Machine-learning estimates, not calculations

{"compound": "polar orthorhombic HfO2", "system": "one B atom in place of a host Hf atom immediately neighbouring substitutional Si on the Hf site", "method": "surrogate HSE06", "remark": "shallow levels aren't counted", "+3/+2 charge-state transition energy above the VBM [eV]": 0.37}
{"compound": "monoclinic ZrO2", "space_group": "P21/c", "system": "F_O-Cl_i complex", "method": "ML-predicted HSE06", "remark": "shallow levels aren't counted", "ε(+3/+2) referenced to the valence band edge [eV]": 0.33}
{"compound": "diamond-cubic Ge", "space_group": "Fd-3m", "system": "nearest-neighbour configuration of an extra Li atom between lattice sites and the Bi-on-Ge substitution", "method": "ML-estimated HSE06", "remark": "shallow levels aren't counted", "E(+2/0) − E_VBM [eV]": 0.58}
{"compound": "β-Si3N4", "system": "Zn at a site normally held by Si paired with an interstitial H atom at nearest-neighbour distance", "method": "ML-HSE06", "remark": "shallow levels aren't counted", "position of the 0/-1 level above the VBM [eV]": 0.68}
{"compound": "β-Ga2O3", "system": "interstitial Ga next to interstitial Li", "method": "ML-estimated HSE06", "remark": "shallow levels aren't counted", "transition level above valence band (+2/0) [eV]": 4.13}
{"compound": "theta-Al2O3", "space_group": "C2/m", "system": "As_Al-Na_i pair", "method": "estimated HSE06", "remark": "shallow levels aren't counted", "thermodynamic charge transition level (+1/-1) from the valence band [eV]": 5.01}
{"compound": "MgO", "space_group": "Fm-3m", "system": "1NN complex of P occupying one Mg site with Zr occupying one Mg site", "method": "ML-estimated HSE06", "remark": "shallow levels aren't counted", "ε(+2/+1) − E_V [eV]": 4.31}
{"compound": "cubic Y2O3", "space_group": "Ia-3", "system": "beryllium atom occupying an yttrium site paired with an iodine atom occupying an oxygen site", "method": "ML-estimated HSE06", "remark": "shallow levels aren't counted", "+3/+2 ionization level above the VBM [eV]": 0.49}
{"compound": "anatase TiO2", "system": "Be substituting for Ti paired with substitutional Zn on the Ti sublattice", "method": "ML-estimated HSE06", "remark": "shallow levels aren't counted", "position of the -2/-4 level above the VBM [eV]": 1.61}
{"compound": "Hf0.5Zr0.5O2 in hafnia's polar orthorhombic form, with Hf and Zr in alternate (001) planes", "system": "Al_Zr-W_Hf pair", "method": "estimated HSE06", "remark": "shallow levels aren't counted", "position of the +1/0 level above the VBM [eV]": 3.35}
{"compound": "bromellite (BeO)", "system": "nearest-neighbour pair of Ga occupying one Be site and an empty Be lattice site", "method": "ML-predicted HSE06", "remark": "shallow levels aren't counted", "transition level for -1/-3 relative to the VBM [eV]": 8.39}
{"compound": "cubic GaAs", "system": "nearest-neighbor pair of interstitial carbon and barium in place of one gallium atom", "method": "ML-estimated HSE06", "remark": "shallow levels aren't counted", "location of ε(0/-1) above the valence band edge [eV]": 0.65}
{"compound": "wurtzite GaN", "system": "Nb in place of one Ga atom next to a K interstitial", "method": "ML-estimated HSE06", "remark": "shallow levels aren't counted", "ε(+2/+1) − E_V [eV]": 2.15}
{"compound": "tetragonal SrTiO3", "system": "N on O's site next to interstitial Mn", "method": "ML-HSE06", "remark": "shallow levels aren't counted", "+8/+7 level, VBM-referenced [eV]": 0.98}
{"compound": "4H-SiC", "space_group": "P63mc", "system": "Ag substituting for C paired with a N_C substitution", "method": "ML-predicted HSE06", "remark": "shallow levels aren't counted", "transition level above valence band (+2/+1) [eV]": 0.48}
{"compound": "InGaZnO4", "space_group": "P2/m", "system": "arsenic in place of one zinc atom paired with silicon replacing an oxygen atom, an ordered alloy", "method": "ML-predicted HSE06", "remark": "shallow levels aren't counted", "+5/+3 level, VBM-referenced [eV]": 0.77}